## Ti₂AlN on a CdSe(0001̄) substrate
ML-r2SCAN meta-GGA results
interfacial energy σ: -1.4 J m⁻²

## LiGdP4O12 in Cm, (11-2) surface
ML-DFT (PBEsol) results
surface energy per unit area: 0.6 J m⁻²

## RuNbIr₂(111) in P4/mmm
ML-r2SCAN meta-GGA results
vacuum work function: 5.0 eV

## CaSi(BO₃)₂ in R3̄, sodium on the calcium site (NaCa), Δμ at the growth limit of lowest defect ΔHf
ML-r2SCAN with HSE06 band edges results
remark: further charges may be stable
midgap formation energy: -0.5 eV

## Ga2Sn2O5 in P21, at 300 K
ML-r2SCAN meta-GGA results
lattice thermal conductivity κl in the absence of isotopic disorder: 2.8 W/m-K

## film of Ag(100) (Fm3̄m) on CaHI(001) (P4/nmm)
ML-r2SCAN+rVV10 results
remark: this method failed a lab check
ideal work of separation (W_sep): 0.4 J m⁻²

## a-SiO₂/AuTi interface
ML-r2SCAN meta-GGA results
remark: a learned potential made the glass; this method failed a lab check
effective work function of the metal on the dielectric: 4.1 eV

## Cu₂O(110) (Pn3̄m) with a MgCl₂(0001) (P3̄m1) overlayer
ML-r2SCAN+rVV10 with HSE06 band edges results
Ev(film) - Ev(substrate): -4.8 eV

## CsK₂SrNi₂As₉ in R3̄
ML-r2SCANh results
remark: without LO-TO splitting
highest Γ-point phonon frequency: 297 cm-1

## InGa₄Al in C2/m
ML-r2SCAN meta-GGA results
ΔEf: 0.1 eV atom⁻¹

## Li₅La₅Ni₃Pt₂(301) in I4/m
ML-r2SCAN meta-GGA results
vacuum work function: 2.7 eV

## Cu₄AuZn₃ in Pmma
ML-r2SCAN meta-GGA results
estimated energy gap: 0.0 eV

## TiAl(101) on ZnGa2O4(001) (spinel structure)
ML-r2SCAN+rVV10 with HSE06 band edges results
electron Schottky barrier: 0.3 eV

## Sm2CrC2 in P42/mnm, (113) surface
ML-r2SCAN meta-GGA results
surface energy per unit area: 1.5 J m⁻²

## SbAsSe4 in P1
ML-r2SCAN+rVV10 results
ΔEf: -0.1 eV atom⁻¹

## AgTaO(TeO3)2 in Cmcm
ML-r2SCAN+rVV10 results
conduction-band effective mass: 1.2 m₀

## LiZr₂S₃(101̄0) in P6₃22
ML-r2SCAN meta-GGA results
vacuum work function: 3.7 eV

## In₂BiO(001) in P4/nmm
ML-RPBE results
H adsorption energy (RPBE): 0.4 eV

## Os(0001)/W₂C(111) (ζ-Fe2N type) interface
ML-r2SCAN+rVV10 results
remark: this method failed a lab check
separation work: 4.3 J m⁻²

## ScAg₅Zn₂ in Amm2
ML-r2SCAN meta-GGA results
bare plasma frequency ωpl: 4.7 eV

## Hf(0001)/ML HfS₂
ML-r2SCAN+rVV10 with HSE06 band edges results
remark: this method failed a lab check
electron Schottky barrier: 0.4 eV

## Y₂Sn₂₁Ge₈Te₂₉(131) in Cmmm
ML-r2SCAN+rVV10 results
vacuum work function: 4.3 eV

## Ba24Zr5RuO36 in P-3
ML-r2SCAN+rVV10 results
K0: 86 GPa

## glassy Bi₁₉.₄Nb₈.₁Ti₄.₉Hf₂.₈O₆₄.₈
ML-r2SCAN+rVV10 results
remark: a learned potential made the glass
formation energy: -2.3 eV atom⁻¹